{"formula": "KTaO3/Sr0.5Pb0.5Sn0.5Ti0.5O3 on CaHf0.5Sn0.5O3(001)", "xc": "an ML model of a dielectric-dependent hybrid+SOC", "remark": "this method failed a lab check", "valence band offset ΔEv (positive if lower in Sr0.5Pb0.5Sn0.5Ti0.5O3) [eV]": -0.9}
{"formula": "β-In0.25Ga1.75O3/β-AlGaO3 on β-Al0.5In0.25Ga1.25O3(001)", "xc": "an ML model of a dielectric-dependent hybrid+SOC", "remark": "this method failed a lab check", "valence band offset ΔEv (positive if lower in β-AlGaO3) [eV]": 0.1}
{"formula": "AgNbO3/Sr0.5Ca0.5TiO3 on KTaO3(001)", "xc": "an ML model of a dielectric-dependent hybrid+SOC", "remark": "this method failed a lab check", "valence band offset ΔEv (positive if lower in Sr0.5Ca0.5TiO3) [eV]": 0.6}
{"formula": "interface of SrZrO3 with KTa0.25Sb0.75O3, (001) orientation, at the in-plane lattice constant of BaSnO3", "xc": "an ML model of a dielectric-dependent hybrid+SOC", "remark": "this method failed a lab check", "valence band offset ΔEv (positive if lower in KTa0.25Sb0.75O3) [eV]": -0.2}
{"formula": "interface of BaZr0.5Sn0.5O3 with Sr0.5Pb0.5TiO3, (001) orientation, at the in-plane lattice constant of SrSnO3", "xc": "an ML model of a dielectric-dependent hybrid+SOC", "remark": "this method failed a lab check", "valence band offset ΔEv (positive if lower in Sr0.5Pb0.5TiO3) [eV]": -1.4}
{"formula": "interface of β-Al0.75In0.5Ga0.75O3 with β-Al1.5In0.25Ga0.25O3, (010) orientation, at the in-plane lattice constant of β-ScIn0.5Ga0.5O3", "xc": "an ML model of a dielectric-dependent hybrid+SOC", "remark": "this method failed a lab check", "valence band offset ΔEv (positive if lower in β-Al1.5In0.25Ga0.25O3) [eV]": 0.2}
{"formula": "interface of La0.5Y0.5InO3 with Ba0.5Pb0.5HfO3, (001) orientation, at the in-plane lattice constant of Ca0.5Pb0.5Sn0.5Ti0.5O3", "xc": "an ML model of a dielectric-dependent hybrid+SOC", "remark": "this method failed a lab check", "valence band offset ΔEv (positive if lower in Ba0.5Pb0.5HfO3) [eV]": -0.3}
{"formula": "interface of Sr0.5Pb0.5Zr0.5Hf0.5O3 with AgSbO3, (001) orientation, at the in-plane lattice constant of Sr0.5Pb0.5Zr0.5Hf0.5O3", "xc": "an ML model of a dielectric-dependent hybrid+SOC", "remark": "this method failed a lab check", "valence band offset ΔEv (positive if lower in AgSbO3) [eV]": 0.2}
{"formula": "interface of Ca0.5Pb0.5Zr0.5Hf0.5O3 with KNbO3, (001) orientation, at the in-plane lattice constant of SrTiO3", "xc": "an ML model of a dielectric-dependent hybrid+SOC", "remark": "this method failed a lab check", "valence band offset ΔEv (positive if lower in KNbO3) [eV]": 1.2}
{"formula": "interface of Sr0.5Pb0.5Sn0.75Ti0.25O3 with BaSn0.5Ge0.5O3, (001) orientation, at the in-plane lattice constant of LaScO3", "xc": "an ML model of a dielectric-dependent hybrid+SOC", "remark": "this method failed a lab check", "valence band offset ΔEv (positive if lower in BaSn0.5Ge0.5O3) [eV]": 0.8}
{"formula": "interface of LaSc0.75Y0.25O3 with SrZr0.75Hf0.25O3, (001) orientation, at the in-plane lattice constant of PbTiO3", "xc": "an ML model of a dielectric-dependent hybrid+SOC", "remark": "this method failed a lab check", "valence band offset ΔEv (positive if lower in SrZr0.75Hf0.25O3) [eV]": 0.6}
{"formula": "interface of β-Al1.5In0.25Ga0.25O3 with β-Al0.75In0.5Ga0.75O3, (−201) orientation, at the in-plane lattice constant of β-Ga2O3", "xc": "an ML model of a dielectric-dependent hybrid+SOC", "remark": "this method failed a lab check", "valence band offset ΔEv (positive if lower in β-Al0.75In0.5Ga0.75O3) [eV]": -0.5}